Estimates, from a fitted model

# ML-estimated average volume per atom [Å³]; ML-estimated Debye temperature Θ_D [K]; ML-estimated bulk modulus [GPa]
NdTi$_{4}$Bi$_{12}$ is 26.3 172 65
K2Cu3Ge2Se8 is 25.3 196 27.1
CePtGa$_{2}$ is 20.0 235 103
Sr3AgSb is 35.5 187 29.0
YbAs$_{3}$O$_{9}$ is 13.52 372 67
Ti$_{4}$CdBi$_{2}$ is 20.6 232 89
LaGa is 27.9 248 54
Na3NdCl6 is 25.8 229 22.0
Ho$_{4}$SrGa$_{12}$ is 20.3 290 72
Sr$_{3}$AlP$_{3}$ is 26.7 312 49.3
BaCo2O4 is 13.60 342 98
Ba4Y3Fe2Ag3S12 is 23.4 263 57
VSe4Cl4 is 26.4 157 13.1
TiH$_{6}$O$_{3}$F$_{4}$ is 9.35 364 21.7
Ca$_{3}$CoScO$_{6}$ is 11.85 543 149
NdTb2CrS6 is 20.3 312 86
H$_{15}$I$_{7}$Nb$_{2}$O$_{6}$ is 17.54 165 12.2
Rb$_{0.99}$K$_{0.01}$I is 49.3 108 11.2
Mo6PrO8 is 12.31 433 168
PtS$_{2}$O$_{16}$C$_{6}$Hf$_{2}$ is 16.42 263 28.9
RbCSe$_{2}$F is 25.5 142 11.4
InAg(MoO$_{4}$)$_{2}$ is 13.01 299 97
ScHg4B3O10 is 12.70 266 89
Ce2As3Yb (Pnma) is 26.2 241 79